formula & space group & case & theory & remark & result \\
\hline
PmAl$_{4}$Mg & #224 & (111) facet & ML-r2SCAN meta-GGA & - & surface energy 0.99 J m⁻² \\
NbRhRe & #74 & - & ML-r2SCAN meta-GGA & - & E$_{f}$ -0.24 eV per atom \\
La on AlSb(110) & - & - & ML-r2SCAN meta-GGA & - & areal energy density of the interface -2.60 J m⁻² \\
CdGeP$_{2}$ & #122 & aluminum on the germanium site ($\mathrm{Al_{Ge}}$), optimal growth conditions for forming the defect & ML-r2SCAN with HSE06 band edges & further charges may be stable & defect formation energy at mid-gap 0.07 eV \\
TlF$_{3}$(010) with a CaI$_{2}$(0001) overlayer & - & - & ML-r2SCAN+rVV10 & this method failed a lab check & work of separation per unit area 0.21 J m⁻² \\
RhPtBi2 & P-3m1 & (21-32) surface & ML-r2SCAN meta-GGA & - & surface energy 0.83 J m⁻² \\
LaAgGeTe$_{3}$ & #11 & - & ML-HSE06 hybrid DFT & - & predicted E$_{g}$ 1.30 eV \\
amorphous Fe$_{0.51}$Co$_{0.29}$Zr$_{0.17}$B$_{0.03}$ & - & - & ML-r2SCAN meta-GGA & a learned potential made the glass & mass density ρ$_{m}$ 7.69 g/cm^3 \\
In0.1875Al0.8125Sb/AlSb on In0.8125Al0.1875As(001) & - & - & ML-HSE06 with spin–orbit coupling & this method failed a lab check & conduction band step from In$_{0.1875}$Al$_{0.8125}$Sb to AlSb 0.02 eV \\
VIr/ZnSe(001) interface & - & - & ML-r2SCAN meta-GGA & - & areal energy density of the interface 1.43 J m⁻² \\
Ba$_{2}$HfPbF$_{12}$ & #111 & - & ML-r2SCAN meta-GGA & - & predicted E$_{g}$ 3.79 eV \\
Sr$_{2}$MgRe$_{3}$H$_{27}$ & #194 & - & ML-r2SCAN meta-GGA & - & average electron effective mass 2.14 mₑ \\
Ti$_{7}$Au$_{3}$ & #229 & - & ML-r2SCAN meta-GGA & - & rigidity modulus 64 GPa \\
In$_{0.5}$Ga$_{0.5}$As/Al$_{0.5}$Ga$_{0.5}$As$_{0.25}$Sb$_{0.75}$ interface, strained to InP (001) & - & - & ML-HSE06 with spin–orbit coupling & this method failed a lab check & valence band step from Al$_{0.5}$Ga$_{0.5}$As$_{0.25}$Sb$_{0.75}$ to In$_{0.5}$Ga$_{0.5}$As -0.43 eV \\
Ba$_{21}$Au$_{40}$ & #157 & paired Au-on-Ba and Ba-on-Au antisites, charge: 0 & ML-r2SCAN meta-GGA & - & formation energy of a pair of neighbouring anti-site defects 1.99 eV \\
Li$_{8}$Ga$_{7}$FeSe$_{16}$O$_{48}$ & #15 & - & ML-r2SCAN meta-GGA & - & average linear thermal expansion coefficient at 300 K 12.9 ppm/°C \\